{"compound": "amorphous SiO2/HfO2 gate stack with 75% La–25% Ti oxide dipole layer", "method": "ML-r2SCAN meta-GGA", "remark": "a learned potential made the glass; this method failed a lab check; the HfO2 is largely crystalline", "V_th shift [V]": -0.496}